MgBi2S3.2Se0.8 (RT): ML-estimated band gap = 1.01 eV
Sr2BiV3S11 (P-1) (RT): ML-estimated band gap = 1.96 eV
AsIrTi (RT): ML-estimated band gap = 1.58 eV
Mn0.98Cd0.02Br2 (RT): ML-estimated band gap = 5.13 eV